Machine-learning estimates, not calculations

Sb₂Te₃(0001) with a Ga(001) overlayer was studied in ML-predicted r2SCAN+rVV10 (remark: this method failed a lab check: work of separation), where its work of separation equals 0.6 J/m^2.
MgSiN₂(120) with a CdAs₂O₆(10-11) overlayer was studied in ML-predicted r2SCAN+rVV10, where its work of separation equals 1.89 J/m^2.
Ti₂O(10-10) with a MnPt(110) overlayer was studied in ML-predicted r2SCAN+rVV10, where its work of separation equals 4.15 J/m^2.
P63/mmc Ru2B3(10-12) on Fm-3m Ir(110) was studied in ML-predicted r2SCAN+rVV10, where its work of separation equals 4.63 J/m^2.
ThIr₅(11-21) with a W₂C(111) overlayer was studied in ML-predicted r2SCAN+rVV10, where its work of separation equals 4.9 J/m^2.
Sr₂Si(010) with a MoSi₂(101) overlayer was studied in ML-predicted r2SCAN+rVV10 (remark: this method failed a lab check: work of separation), where its work of separation equals 2.13 J/m^2.
In(110) with a LaCd(111) overlayer was studied in ML-predicted r2SCAN+rVV10, where its work of separation equals 2.11 J/m^2.
Within ML-predicted r2SCAN+rVV10, HfC(100) with a Pd₁₃Te₃(100) overlayer is found to have a work of separation of 3.18 J/m^2.
Au(001) on PdSi(011) (MnP structure) was studied in ML-predicted r2SCAN+rVV10 (remark: this method has passed no lab check, and failed one on pairs that react), where its work of separation equals 2.53 J/m^2.
Within ML-predicted r2SCAN+rVV10, Pm-3m NiAl(110) on I4/mmm La2BiO2(101) is found to have a work of separation of 1.57 J/m^2.
Ni(111) on B-ended Mo2B(001) (CuAl2 structure) was studied in ML-predicted r2SCAN+rVV10 (remark: this method has passed no lab check, and failed one on pairs that react), where its work of separation equals 4.69 J/m^2.
ZrTe(10-11) with a Pd₂₀Te₇(11-20) overlayer was studied in ML-predicted r2SCAN+rVV10, where its work of separation equals 2.45 J/m^2.